<!-- europium ytterbium scandium oxide (EuYb<sub>1.94</sub>Sc<sub>0.06</sub>O<sub>4</sub>) ML-estimated fundamental band gap: 3.8 eV -->
At room temperature the ML-estimated band gap energy of Ge0.08Sn0.92Te2 is approximately 0.16 eV.
Just to confirm, the room-temperature ML-estimated bandgap of Te<sub>0.06</sub>PbSe<sub>0.94</sub> is 0.23 eV.
OK so rubidium cesium chloride (Rb<sub>0.75</sub>Cs<sub>0.25</sub>Cl) has an ML-estimated band gap of 7.95 electron volts.
Product: CuIn0.36Ga0.64S2
ML-estimated band gap: 1.88 eV
yeah BaCr8Fe3P2O21 has an ML-estimated band gap of 1.61 electron-volts
The ML-estimated band gap of silver molybdenum titanium oxide (Ag<sub>6</sub>Mo<sub>9.7</sub>Ti<sub>0.3</sub>O<sub>33</sub>) is generally given as 2.5 eV.
The ML-estimated bandgap of CuH<sub>12</sub>B<sub>2</sub>C<sub>4</sub>N<sub>8</sub> is roughly 1.98 electron-volts.